Estimates, from a fitted model

For each compound: ML-estimated C11 [GPa]; ML-estimated atomic volume Ω [Å³/atom]; ML-estimated Debye temperature θ_D [kelvins]; ML-estimated enthalpy of formation [eV/atom]
Tl3AsTe3: 27, 33, 98.0, -0.22
NbZrCo: 230, 16.9, 287, -0.26
ZrTi0.96Se0.04O4: 300, 11.2, 574, -3.46
Pt0.87Rh0.13: 330, 14.9, 247, 0.01
CsK3Mo2O8: 49, 19.2, 233, -2.23
AlGe: 120, 20, 349, -0.05
KCdNi2F7: 130, 13.2, 370, -2.45
S3In: 61, 23, 220, -0.52
Rb0.2Ni0.8: 130, 16.7, 272, 0.10
Ir0.49Ru0.51: 604, 13.8, 456, -0.04
Na2.82K0.18N: 42, 24, 287, 0.05
TeTiV: 130, 18.6, 282, -0.55
Mg0.25Y0.75: 67, 30, 240, -0.09
AlIn4As5: 90, 27, 261, -0.36
Fe0.943O0.25Se0.75: 80, 18.0, 221, -0.58
Y5Si2.43Sb0.57: 150, 25, 334, -0.87
Li3TiCuF9: 90, 10.5, 460, -3.08
CdSi2S5: 50, 23, 270, -0.83
Tb2Te3: 90, 31, 203, -1.60
DyFe2Co4Ge6: 280, 13.9, 437, -0.35
NiAu4: 200, 15.7, 190, 0.03
PrNbV: 110, 22, 180, 0.05
Mn0.6875Al0.15Fe2.0625O4: 240, 10.8, 518, -1.88
La0.6Pr0.4: 45, 36, 144, -0.07